Estimates, from a fitted model

Columns: ML-estimated E_g [electron volts]; ML-estimated electronic permittivity
Sn$_{0.8}$Mn$_{0.2}$O$_{2}$ is 3.0 4.6
Eu$_{0.99}$Ca$_{0.01}$S is 1.7 5.9
Lu$_{3}$Be$_{2}$Ga$_{3}$Te$_{11}$ is 0.9 9
Al$_{2}$Bi$_{3}$Se$_{7}$Br is 1.2 10
SCr$_{1.2}$Cu$_{0.8}$As$_{2}$ is 0.58 14
YBiRuClO$_{4}$ is 1.3 5.4
Pb$_{0.88}$Cu$_{0.12}$Se is 0.54 16
Ge2Sb2Te2S3 is 1.0 17
Ba$_{5}$Al$_{4}$S$_{7}$Te$_{4}$ is 2.9 5.0
Sb$_{0.99}$Bi$_{0.01}$SeI is 1.6 11
Pnma SrMnTe$_{3}$ is 0.35 12
Cd$_{4}$As$_{3}$ is 0.25 17
Y$_{2}$CuMnO$_{6}$ is 1.5 5.7
Na$_{0.01}$Li$_{1.99}$CoSnS$_{4}$ is 2.0 4.7
LiSrN is 1.4 5.5
P21/c AlTe2PO8 is 4.6 3.6
CsAg$_{5}$P$_{2}$Se$_{1.2}$S$_{6.8}$ is 2.4 5.6
GaP0.94Sb0.06 is 2.1 9
C2/c Li$_{0.2}$CoH$_{1.8}$SeO$_{5}$ is 3.6 3.0
LiInNb2O7 is 3.8 4.4
Cs$_{2}$SrRe$_{2}$O$_{9}$ is 4.1 3.0
Fe$_{0.1}$Al$_{0.9}$Sb is 1.1 13
Cs$_{6}$SeI$_{4}$ is 3.9 3.2
Ba2SmAlTe5 is 1.4 7.0